Estimates from a network trained on simulations for possibly hypothetical materials (not calculations)

formula & space group & case & functional & remark & result \\
\hline
Ta$_{0.63}$Li$_{0.29}$Sn$_{0.08}$O$_{1.88}$ glass & - & - & ML-r2SCAN meta-GGA & a learned potential made the glass & static dielectric constant 17.0 \\
AlGaN (18.75% Al)/InGaN (12.5% In) grown on AlN(0001) & - & - & ML-HSE06 with spin–orbit coupling & this method failed a lab check & hole barrier from the first layer into the second -0.40 eV \\
Y$_2$SiO$_5$(001) (X2 oxyorthosilicate structure) covered by Sn(100) & - & - & ML-r²SCAN+rVV10 with HSE06 band edges & - & electron barrier 3.17 eV \\
monoclinic BaAgRbBr$_4$ & P2$_1$/m, no. 11 & neutral silver vacancy (V$_{\mathrm{Ag}}$), Ag-rich & ML-r²SCAN+rVV10 & - & formation energy 1.17 eV \\
1:2 ordered perovskite barium magnesium tantalate & - & magnesium vacancy (V$_{\mathrm{Mg}}$), in the growth that favours it most & ML-r²SCAN with HSE06 band edges & further charges may be stable & formation energy with Fermi level in mid gap 0.64 eV \\
hexagonal silver bismuth selenide (AgBiSe$_2$) & P6$_3$mc, no. 186 & - & ML-r2SCAN meta-GGA & without LO-TO splitting & highest zone-center phonon frequency 181 cm-1 \\
MgBi3CuS6 & Pmc21 & - & ML-r2SCAN meta-GGA & - & predicted band gap 0.93 eV \\
InGaAs (31.25% In)/In$_{0.3125}$Al$_{0.6875}$As$_{0.875}$P$_{0.125}$ grown on InP(110) & - & - & ML-HSE06 with spin–orbit coupling & this method failed a lab check & hole barrier from the first layer into the second 0.37 eV \\